Estimated by a model fitted to DFT

Crystal, Functional, Remark, Work of separation [J m⁻²]
Fm-3m Co2FeSi(111) on P-3m1 Sc2C(0001), ML-estimated r2SCAN+rVV10, -, 3.8
TiSb2(101) deposited on SrRuO3(100), ML-estimated r2SCAN+rVV10, -, 2.3
Hf2Te(001) deposited on HoHg(100), ML-estimated r2SCAN+rVV10, -, 1.93
YGe3(001) deposited on Co2MnGa(100), ML-estimated r2SCAN+rVV10, -, 3.33
ZnGa2O4(001) covered by In(101), ML-estimated r2SCAN+rVV10, this method failed a lab check: a work of adhesion's change between two substrates, 0.93
Cu2HgSiTe4(110) deposited on Te(10-10), ML-estimated r2SCAN+rVV10, -, 0.4
KCl(001) covered by Pt(111), ML-estimated r2SCAN+rVV10, this method failed a lab check: a work of adhesion's change between two substrates, 0.52
Pt5Se4(001) deposited on hexagonal YSi2(10-11), ML-estimated r2SCAN+rVV10, -, 1.57
Fm-3m LaMg3(110) on R-3c LaAlO3(10-14), ML-estimated r2SCAN+rVV10, this method failed a lab check: work of separation, 1.76
IrP3(100) deposited on SnF4(001), ML-estimated r2SCAN+rVV10, -, 0.28
Ni(111) deposited on Nb3Ge(100), ML-estimated r2SCAN+rVV10, -, 3.94
ZnSe(110) deposited on Bi2Te3(0001), ML-estimated r2SCAN+rVV10, -, 0.24